Surrogate-model predictions

estimated r2SCAN+rVV10 predicts that Pt2Ge (10-10) (P-62m) deposited on NaHoS2 (0001) (R-3m) (remark: this method failed a lab check: work of separation) has a work of separation of 0.61 J m⁻².